Estimates, from a fitted model

Table. ML-estimated average volume per atom [Å³].
InAsSe (P213), 25.3
KZnPS4, 24.7
Sr5Si10Rh14, 16.54
RbCaBeSi2O6F (P212121), 13.22
Gd2Co(SO4)2(PbO3)2, 13.58
COCrCl2, 18.72
Fe6AlN6, 9.98
Cs2LiLaBi2O6 (Pbcm), 20.1
Pb3OI3Br, 33.1
Gd2InSbO6.86S0.14, 12.99
Ba3KB2H6Br, 18.93
BiLuCl6, 29.4
Dy2IrC2, 16.11
W2I8Te3Se4O2 (Cc), 32.5
SbBr5, 36.6
Sc0.75Ce0.25CoSi, 15.70